Task: estimate the ML-r2SCAN result for amorphous Ge–As (46 at.% Ge and 54 at.% As) (remark: a learned potential made the glass).
Answer: static dielectric constant 20.6

Q: What does ML-r2SCAN give for the (001) surface plane of cesium tin arsenide Cs2Sn5As5 in P2/m, No. 10?
A: The surface energy is 0.21 J/m2.

Task: estimate the ML-r2SCAN result for amorphous Al-Sr-Si-O-N (cation ratio Al:Sr:Si = 74:17:9, N/(N+O) = 0.23) (remark: a learned potential made the glass).
Answer: static dielectric constant 9.5

Q: What does an ML model of a dielectric-dependent hybrid + spin-orbit coupling give for Na0.5Ag0.5Ta0.5Nb0.5O3/SrZr0.5Sn0.5O3, strained to CaTiO3 (001) (remark: this method failed a lab check)?
A: The electron barrier from the first layer into the second is 2.81 eV.

Task: estimate the ML-r2SCAN+rVV10 result for the (011) surface plane of C11H14O3 in Immm, No. 71.
Answer: ionization potential 5.34 eV

Task: estimate the ML-r2SCAN+rVV10 result for Zn2PCl in I-42d, No. 122.
Answer: formation energy -0.66 eV/atom

Task: estimate the ML-r2SCAN with HSE06's shift result for amorphous La69Hf17Y8Ir6 oxide (remark: a learned potential made the glass; this method failed a lab check).
Answer: estimated Tauc gap 4.21 eV

Q: What does ML-r2SCAN+rVV10 give for KMgTiInAs2 in Imm2, No. 44?
A: The bulk modulus is 32.6 GPa.